{"formula": "Cd2GeP4", "sg": "Pnma", "case": "oxygen incorporated on the phosphorus sublattice", "xc": "ML-r2SCAN with HSE06 band edges", "remark": "further charges may be stable", "E(0/+1) - E_VBM [eV]": 0.73}
{"formula": "Ag3SbSe2S2", "sg": "C2", "case": "interstitial hydrogen atom", "xc": "ML-hybrid DFT (HSE06)", "remark": "further charges may be stable", "E(0/+1) - E_VBM [eV]": 0.98}